| Compound | Symmetry | Theory | Surface energy σ [J m-2] |
|---|---|---|---|
| (001) Ca₂Cu₄GeP₃ surface | P4̄m2 | ML-r2SCAN meta-GGA | 1.01 |